Surrogate-model predictions for materials that may not exist (not calculations).

ML-r2SCAN+rVV10 run on Mg3ScSb3 (R-3), at 300 K finished: isotopically pure lattice thermal conductivity = 2.53 W/(m K)
ML-DFT-r2SCAN run on (100) Ni2NbHf surface (Ibam) finished: work function = 4.23 eV
ML-DFT-r2SCAN run on La5Ge2S2 (Cmce) finished: phonon-limited resistivity at 300 K = 191 μΩ cm
ML-r2SCAN+rVV10 run on monolayer BiOI on VSe2 finished: unrelaxed work of separation = 0.25 J/m²